These calculated values have been blurred a little, so none is exact.

For Sn migration by the vacancy mechanism in AlN (P63mc, wurtzite, on Al's site, paired with a vacancy of Al, charge -2), the 3D migration energy E_m (upper bound) expected from approximate DFT-r2SCAN is about 3.0 eV.
Density functional theory with approximate r2SCAN+rVV10 with HSE06 band edges puts the conduction band discontinuity ΔE_c (positive if higher in CdSiAs2) for a tetragonal CdSiAs2(110)/cubic YN(100) heterostructure at 1.3 eV.
Approximate DFT-HSE06 binding energy of the complex (energy released on pairing) for Mn(Ga)•• + P(N)× → (Mn(Ga)-P(N))•• for Mn incorporated on the Ga sublattice complexed with P incorporated on the N sublattice in wurtzite GaN (P6_3mc): about 0.78 eV.
The approximate DFT-HSE06 data give the binding energy of the complex (energy released on pairing) for Fermi energy at the conduction band edge for B incorporated on the Si sublattice complexed with O in an interstitial position in beta-Si3N4 (remark: the host may rearrange around B_Si–O_i(-3); B_Si–O_i can rearrange into a lower defect; the host may rearrange around O_i(-2)) as -0.63 eV.
Density functional theory with approximate DFT-r2SCAN puts the 3D migration energy E_m (upper bound) for interstitial Ru diffusion in tetragonal InGaAs2 (P-4m2, ordered zinc-blende, +2 charge state) (remark: At the highest saddle the closed shell isn't the lowest electronic state; If the spin changes on the way, to 2 unpaired electrons, the barrier in r2SCAN could be as low as 0.74 eV; If the spin changes on the way, to 2 unpaired electrons, the barrier in HSE06 could be as low as 0.81 eV) at about 1.55 eV.
The Schottky barrier to the valence band that approximate r2SCAN with HSE06 band edges assigns to Eu on Ga2AsP(110) (remark: this method failed a lab check: a barrier's change between two contacts on one III–V crystal; this method failed a lab check: a barrier's change between two nitrides or other such compounds on Si or Ge) is about 1.22 eV.
